A fitted model's guesses for possibly hypothetical materials

ML-r²SCAN+rVV10 run on monolayer InSe on RuAl(110) finished: work per unit area to rigidly separate the interface = 2.50 J m-2
ML-r²SCAN+rVV10 run on 1L GaTe in contact with HfN(100) finished: work per unit area to rigidly separate the interface = 1.22 J m-2
ML-r²SCAN+rVV10 run on 1L WSSe (Se side down) in contact with Tl(10-10) finished: work per unit area to rigidly separate the interface = 0.37 J m-2
ML-r²SCAN+rVV10 run on 1L Sb2Te3 in contact with HfN(100) finished: work per unit area to rigidly separate the interface = 1.57 J m-2
ML-r²SCAN+rVV10 run on 1L ZrS2 in contact with Ta(110) finished: work per unit area to rigidly separate the interface = 3.12 J m-2
ML-r²SCAN+rVV10 run on 1L GaSe in contact with TiN(100) finished: work per unit area to rigidly separate the interface = 0.59 J m-2
ML-r²SCAN+rVV10 run on 1L GaSe in contact with TiC(100) finished: work per unit area to rigidly separate the interface = 0.40 J m-2
ML-r²SCAN+rVV10 run on 1L h-BN in contact with TaS2 finished: work per unit area to rigidly separate the interface = 0.28 J m-2
ML-r²SCAN+rVV10 run on monolayer Bi2Te3 on ZrTe2 finished: work per unit area to rigidly separate the interface = 0.25 J m-2
ML-r²SCAN+rVV10 run on monolayer HfSe2 on Au(111) finished: work per unit area to rigidly separate the interface = 0.58 J m-2
ML-r²SCAN+rVV10 run on 1L ZrSe3 in contact with Ti3C2Cl2 finished: work per unit area to rigidly separate the interface = 0.29 J m-2
ML-r²SCAN+rVV10 run on monolayer α-In2Se3 (tetrahedral In down) on VSe2 finished: work per unit area to rigidly separate the interface = 0.24 J m-2